* Au2InTi [R3m]: ML-r2SCAN −ε_1/ε_2 at 633 nm 0.1
* Nb3In3Sn3P4Au6 [P4/mmm]: ML-r2SCAN+rVV10 −ε_1/ε_2 at 633 nm 0.1
* Co2PtAl3 [P4/mmm]: ML-r2SCAN −ε_1/ε_2 at 633 nm 0.1
* Sr3Ga4Ni2 [P-6m2]: ML-r2SCAN −ε_1/ε_2 at 633 nm 0.4
* Sr2Ca2Y2ZnRu [Amm2]: ML-r2SCAN −ε_1/ε_2 at 633 nm 0.6
* Ti3N2S [P63/mmc]: ML-r2SCAN −ε_1/ε_2 at 633 nm 1.0
* U4RuPt [P1]: ML-r2SCAN −ε_1/ε_2 at 633 nm 0.2
* Pd6Pt5Sn [Cmmm]: ML-r2SCAN −ε_1/ε_2 at 633 nm 0.8
* Pr4AlSi3 [Amm2]: ML-r2SCAN −ε_1/ε_2 at 633 nm 0.0
* Ti3Ta [Pm-3m]: ML-r2SCAN −ε_1/ε_2 at 633 nm 0.2
* Ni2RuIn [Fm-3m]: ML-r2SCAN −ε_1/ε_2 at 633 nm 0.3
* Ca2Sc6Zn3Ni27 [P21/m]: ML-r2SCAN −ε_1/ε_2 at 633 nm 0.3
* Y2Rh4Ge3Al [P-4m2]: ML-r2SCAN −ε_1/ε_2 at 633 nm 0.2
* Sr2As2Sb [P4/mbm]: ML-r2SCAN+rVV10 −ε_1/ε_2 at 633 nm 0.1
* ScNiPt [Imma]: ML-r2SCAN −ε_1/ε_2 at 633 nm 0.2
* CaRhSi3 [I4mm]: ML-r2SCAN −ε_1/ε_2 at 633 nm 0.6
* Sr2Cu4AlSn3 [P-4m2]: ML-r2SCAN −ε_1/ε_2 at 633 nm 0.6
* Nb2Pt3Ag2 [C2/m]: ML-r2SCAN −ε_1/ε_2 at 633 nm 0.0
* Mg4Cu3Au [Pmm2]: ML-r2SCAN −ε_1/ε_2 at 633 nm 1.3
* Ca2PdCu4Ga3 [P-4m2]: ML-r2SCAN −ε_1/ε_2 at 633 nm 1.3
* Sr3CaGe2Sb2Pt [C2/m]: ML-r2SCAN+rVV10 −ε_1/ε_2 at 633 nm 0.0
* Cu2NiTe3 [Cmcm]: ML-r2SCAN+rVV10 −ε_1/ε_2 at 633 nm 0.6
* La2YAg6 [P6/mmm]: ML-r2SCAN −ε_1/ε_2 at 633 nm 1.1
* CaVBi [Cmcm]: ML-r2SCAN+rVV10 −ε_1/ε_2 at 633 nm 0.0